Rb3Ta2NbBr18 (P1, triclinic) by ML-HSE -> estimated band gap 2.21 eV